These calculated values have been blurred a little, so none is exact

1. cubic Sc2O3 (Ia-3), F_O-H_i pair: approximate HSE06 binding energy, neutral complex from neutral partners 3.11 eV
2. wurtzite GaN, Mg_Ga substitutional defect and Be at a site normally held by Ga side by side: approximate HSE06 binding energy of the neutral pair 0.35 eV
3. 4H-SiC (P63mc), complex of substitutional nitrogen on the carbon sublattice and a carbon vacancy: approximate HSE06 binding energy (positive if they attract) (Fermi level at the conduction band's bottom) 1.65 eV
4. bixbyite In2O3, C on O's site next to interstitial H: approximate HSE06 binding energy when E_F lies at the conduction band's bottom 1.06 eV